Predictions of a model fitted to DFT for real and hypothetical materials (not simulated directly).

At the ML-hybrid DFT (HSE06) level, Sc₅SbGe₃ (Cm, no. 8) shows a predicted energy band gap of 0.00 eV.

At the ML-HSE06+D3 level, W₅Mo₃Se₈S₁₆ (C2, no. 5) shows a predicted energy band gap of 1.85 eV.

According to ML-G0W0 with spin-orbit coupling, CaY₂HfO₆ (R3, no. 146) has a predicted energy band gap of 7.01 eV.

According to ML-hybrid DFT (HSE06), HfTaW2 (R3m) has a predicted energy band gap of 0.00 eV.